Estimates for ideal, clean interfaces

surrogate r2SCAN+rVV10 gives rutile-structured SnO2(101) with an Os(0001) overlayer (remark: this method failed a lab check: a work of adhesion's change between two substrates) a work of interfacial separation per unit area of 2.5 J/m².
surrogate r2SCAN+rVV10 gives Zr(0001) grown on NaInSe2(11-20) (remark: this method failed a lab check: work of separation) an interface separation energy of 2.3 J/m².
surrogate r2SCAN+rVV10 predicts that RuGe(100) grown on Ca4Sb2O(001) has an interface separation energy of 2.1 J/m².
surrogate r2SCAN+rVV10 gives Nb3Se4(10-10) grown on ScAlO3(100) (remark: this method failed a lab check: work of separation) an interface separation energy of 1.3 J/m².
surrogate r2SCAN+rVV10 gives KBr(100) grown on monoclinic BiVO4(11-1) an interface separation energy of 0.5 J/m².
surrogate r2SCAN+rVV10 gives Fe(110) on Si-ended V3Si(111) (A15 structure) (remark: this method has passed no lab check, and failed one on pairs that react) a work of interfacial separation per unit area of 4.3 J/m².
surrogate r2SCAN+rVV10 gives Si-terminated W5Si3-structured Mo5Si3(110) with a Pd(111) overlayer (remark: this method has passed no lab check, and failed one on pairs that react) a work of interfacial separation per unit area of 4.2 J/m².
surrogate r2SCAN+rVV10 predicts that FeB-structured TiSi(210) with a Sr(001) overlayer (remark: this method has passed no lab check, and failed one on pairs that react) has a work of interfacial separation per unit area of 1.5 J/m².
surrogate r2SCAN+rVV10 predicts that In2O3(110) (bixbyite type) with a CoAl(110) overlayer (remark: this method failed a lab check: a work of adhesion's change between two substrates) has a work of interfacial separation per unit area of 2.1 J/m².
surrogate r2SCAN+rVV10 predicts that CuAl(001) grown on cubic SrZrO3(110) (remark: this method failed a lab check: work of separation) has an interface separation energy of 1.6 J/m².
surrogate r2SCAN+rVV10 predicts that P4/mmm MnPt(110) on P63/mmc MoS2(0001) (remark: this method failed a lab check: work of separation) has an interface separation energy of 1.1 J/m².
surrogate r2SCAN+rVV10 gives CoSi(110) grown on PdHg(101) an interface separation energy of 2.3 J/m².